Estimated by a model fitted to DFT

CrN (100)/CaAl4O7 (11-1) junction; ML-estimated r2SCAN+rVV10; work of separation (WoS) 1.99 J/m^2
SrTl (100)/LiF (100) junction; ML-estimated r2SCAN+rVV10 (remark: this method failed a lab check: work of separation); work of separation (WoS) 0.45 J/m^2
WP2 (010)/KBiS2 (11-20) junction; ML-estimated r2SCAN+rVV10 (remark: this method failed a lab check: work of separation); work of separation (WoS) 0.5 J/m^2
LaMg (100)/MgO (100) junction; ML-estimated r2SCAN+rVV10 (remark: this method failed a lab check: work of separation); work of separation (WoS) 0.44 J/m^2
Cu2ZnSiTe4 (001)/Ba2CaWO6 (110) junction; ML-estimated r2SCAN+rVV10; work of separation (WoS) 1.03 J/m^2
PtSb (10-10)/LaInO3 (100) junction; ML-estimated r2SCAN+rVV10 (remark: this method failed a lab check: work of separation); work of separation (WoS) 0.76 J/m^2
P42/mnm V8N(100) on F-43m InP(100); ML-estimated r2SCAN+rVV10 (remark: this method failed a lab check: work of separation); work of separation (WoS) 3.49 J/m^2
SrRuO3 (010)/NbRu (101) junction; ML-estimated r2SCAN+rVV10; work of separation (WoS) 4.67 J/m^2
Ni (001)/LaB6 (111) (calcium hexaboride type); ML-estimated r2SCAN+rVV10 (remark: this method has passed no lab check, and failed one on pairs that react); interfacial cleavage energy 3.12 J/m^2
Pt2B (0001)/CaSb2O6 (11-20) junction; ML-estimated r2SCAN+rVV10 (remark: this method failed a lab check: work of separation); work of separation (WoS) 2.26 J/m^2
cubic CdS (110)/tetragonal PbTiO3 (100) junction; ML-estimated r2SCAN+rVV10; work of separation (WoS) 0.77 J/m^2
P63/mmc Ta2GaC(0001) on Cmm2 V2MoO8(010); ML-estimated r2SCAN+rVV10 (remark: this method failed a lab check: work of separation); work of separation (WoS) 4.13 J/m^2
Ag(001) on LiCl(001) (rock salt structure); ML-estimated r2SCAN+rVV10 (remark: this method failed a lab check: a work of adhesion's change between two substrates); interfacial cleavage energy 0.38 J/m^2
Fddd Ag2SeO4(011) on P31c Ge3N4(10-10); ML-estimated r2SCAN+rVV10; work of separation (WoS) 1.69 J/m^2
Ru2Si (010)/Rb2S (110) junction; ML-estimated r2SCAN+rVV10 (remark: this method failed a lab check: work of separation); work of separation (WoS) 1.21 J/m^2
TiO (001)/Zr5Te4 (110) junction; ML-estimated r2SCAN+rVV10; work of separation (WoS) 1.5 J/m^2
P4/nmm LaCuOS(101) on R-3c AlF3(0001); ML-estimated r2SCAN+rVV10; work of separation (WoS) 1.23 J/m^2
CaO (100)/RbF (100) junction; ML-estimated r2SCAN+rVV10; work of separation (WoS) 0.33 J/m^2
TiB2 (10-12)/Bi2OS2 (001) junction; ML-estimated r2SCAN+rVV10 (remark: this method failed a lab check: work of separation); work of separation (WoS) 2.5 J/m^2
ZrC (100)/Co2MnGe (100) junction; ML-estimated r2SCAN+rVV10; work of separation (WoS) 3.47 J/m^2
HfIr3 (111)/FeP2 (001) junction; ML-estimated r2SCAN+rVV10 (remark: this method failed a lab check: work of separation); work of separation (WoS) 4.5 J/m^2
TiTc (110)/Ta2GaC (0001) junction; ML-estimated r2SCAN+rVV10; work of separation (WoS) 5.64 J/m^2
InGaO3 (0001)/PtF4 (110) junction; ML-estimated r2SCAN+rVV10; work of separation (WoS) 1.73 J/m^2
Fm-3m TaC(100) on Pmmn Cu3Ge(001); ML-estimated r2SCAN+rVV10; work of separation (WoS) 1.93 J/m^2
Co2MnSi (110)/In2Ge2O7 (110) junction; ML-estimated r2SCAN+rVV10 (remark: this method failed a lab check: work of separation); work of separation (WoS) 1.55 J/m^2
Al(001) on MgWO4(010) (wolframite structure); ML-estimated r2SCAN+rVV10 (remark: this method failed a lab check: a work of adhesion's change between two substrates); interfacial cleavage energy 0.7 J/m^2
Pm-3m MgAg(111) on I4/mmm NbPd3(112); ML-estimated r2SCAN+rVV10; work of separation (WoS) 2.68 J/m^2
Zr5Al3C (10-11)/Ca2PI (10-14) junction; ML-estimated r2SCAN+rVV10 (remark: this method failed a lab check: work of separation); work of separation (WoS) 1.33 J/m^2
bcc W (100)/LaMg2 (100) junction; ML-estimated r2SCAN+rVV10; work of separation (WoS) 3.21 J/m^2
Mo (100)/Li3Sb (100) junction; ML-estimated r2SCAN+rVV10 (remark: this method failed a lab check: work of separation); work of separation (WoS) 2.14 J/m^2
Pmmn CuTe(001) on Pmmn Ag3Sn(100); ML-estimated r2SCAN+rVV10; work of separation (WoS) 0.56 J/m^2
SrH2 (100)/KF (100) junction; ML-estimated r2SCAN+rVV10; work of separation (WoS) 0.45 J/m^2